Estimates for ideal, clean interfaces

Task: estimate the estimated r²SCAN+rVV10 result for KLaO₂(0001) (R3̄m) with a CrSb(0001) (P6₃/mmc) overlayer (remark: this method failed a lab check: work of separation).
Answer: work per unit area to separate the interface into two free surfaces 0.4 J m⁻²

Q: What does estimated r²SCAN+rVV10 give for the Cu(111)/SrMoO₄(112) interface (remark: this method failed a lab check: a work of adhesion's change between two substrates)?
A: The reversible work per unit area to separate the interface into two free surfaces is 0.7 J m⁻².

Task: estimate the estimated r²SCAN+rVV10 result for KErS₂(0001) (R3̄m) with a NaLuS₂(0001) (R3̄m) overlayer.
Answer: work per unit area to separate the interface into two free surfaces 1.3 J m⁻²

Q: What does estimated r²SCAN+rVV10 give for SrPd₅(112̄1) (P6/mmm) with a W(111) (Im3̄m) overlayer?
A: The work per unit area to separate the interface into two free surfaces is 4 J m⁻².

Q: What does estimated r²SCAN+rVV10 give for PaAs(100) (Fm3̄m) with a TaC(100) (Fm3̄m) overlayer?
A: The work per unit area to separate the interface into two free surfaces is 1.7 J m⁻².

Task: estimate the estimated r²SCAN+rVV10 result for P42/mnm IrO2(100) on Pnma LaGaO3(001) (remark: this method failed a lab check: work of separation).
Answer: work per unit area to separate the interface into two free surfaces 3.1 J m⁻²

Task: estimate the estimated r²SCAN+rVV10 result for Sc₂Si₂O₇(010) (C2/m) with a Ta(100) (Im3̄m) overlayer (remark: this method failed a lab check: work of separation).
Answer: work per unit area to separate the interface into two free surfaces 1.6 J m⁻²

Q: What does estimated r²SCAN+rVV10 give for HfSiS(001) (P4/nmm) with a Nb₃Sn(100) (Pm3̄n) overlayer?
A: The work per unit area to separate the interface into two free surfaces is 1.5 J m⁻².

Q: What does estimated r²SCAN+rVV10 give for YCu₅(101̄0) (P6/mmm) with a LaPt₂(111) (Fd3̄m) overlayer?
A: The work per unit area to separate the interface into two free surfaces is 2.7 J m⁻².

Q: What does estimated r²SCAN+rVV10 give for Ag₂SiS₃(001) (P2₁/c) with a TiC(100) (Fm3̄m) overlayer (remark: this method failed a lab check: work of separation)?
A: The work per unit area to separate the interface into two free surfaces is 0.6 J m⁻².

Q: What does estimated r²SCAN+rVV10 give for P-31m SrSb2O6(11-20) on Cmc21 Al4CO4(110)?
A: The work per unit area to separate the interface into two free surfaces is 2.3 J m⁻².

Q: What does estimated r²SCAN+rVV10 give for W₂C(010) (Pbcn) with a LaZn₅(112̄1) (P6/mmm) overlayer?
A: The work per unit area to separate the interface into two free surfaces is 3.6 J m⁻².